Surrogate-model predictions

We ran surrogate r2SCAN+rVV10 on P63/mmc TaS2(0001) on P-62m Pd2Ge(11-21) and found that its work of separation is 1.09 J/m². We ran surrogate r2SCAN+rVV10 on R-3m MoB2(01-12) on P4/mmm MnIr(110) and found that its work of separation is 4.08 J/m². We ran surrogate r2SCAN+rVV10 on a Mo(100) (Im-3m)/AlInP2(100) (P-4m2) [zincblende (110)] stack (remark: this method failed a lab check: work of separation) and found that its work of separation is 3.61 J/m². When an Ir(111) (Fm-3m)/KErS2(0001) (R-3m) stack is calculated with surrogate r2SCAN+rVV10 (remark: this method failed a lab check: work of separation), the work of separation is 0.48 J/m². We ran surrogate r2SCAN+rVV10 on a Tl(10-11) (P63/mmc)/ScAlCO(01-12) (R-3m) stack (remark: this method failed a lab check: work of separation) and found that its work of separation is 0.7 J/m². When Pm-3m LaPb3(100) on Fd-3m Ge(100) is calculated with surrogate r2SCAN+rVV10 (remark: this method failed a lab check: work of separation), the work of separation is 1.5 J/m². When a TaN(100) (Fm-3m)/SrMg(110) (Pm-3m) stack is calculated with surrogate r2SCAN+rVV10, the work of separation is 1.54 J/m². We ran surrogate r2SCAN+rVV10 on I41/amd YSi2(103) on Fm-3m TiN(100) and found that its work of separation is 1.13 J/m². We ran surrogate r2SCAN+rVV10 on Pt(001) on HfN(001) (rock salt structure) (remark: this method has passed no lab check, and failed one on pairs that react) and found that its work of separation is 4.62 J/m². When Fm-3m Rh2P(111) on Pnma NiSi(001) is calculated with surrogate r2SCAN+rVV10, the work of separation is 2.97 J/m². We ran surrogate r2SCAN+rVV10 on a Zr3Si(100) (P42/n)/YIr2(100) (Fd-3m) stack and found that its work of separation is 4.45 J/m². When a Sb(01-15) (R-3m)/Au(111) (Fm-3m) stack is calculated with surrogate r2SCAN+rVV10, the work of separation is 1.14 J/m².